B₀.₇Ga₀.₃O₁.₅ on top of 4H-SiC was studied in ML-r2SCAN with hybrid band edges (remark: a learned potential made the glass; this method failed a lab check), where its electron barrier equals 1.51 eV.
amorphous Al53Ag29Y18 oxide was studied in ML-r2SCAN+rVV10 (remark: a learned potential made the glass), where its formation energy equals -2.80 eV/atom.
Within ML-HSE06 hybrid DFT, As vacancy in Zn2SnSiAs4 in I-4 (remark: further charges may be stable) is found to have a transition level above valence band (0/-1) of 0.85 eV.
ordered K₀.₅Rb₀.₅BH₄ in R3̄m was studied in ML-r2SCAN meta-GGA, where its mean electron effective mass equals 0.66 m_e.